Surrogate-model predictions

estimated HSE06 predicts that interstitial Li next to one Nb atom in place of a host Hf atom in monoclinic HfO2 (remark: shallow levels aren't counted) has a ε(+1/0) referenced to the valence band edge of 4.15 eV.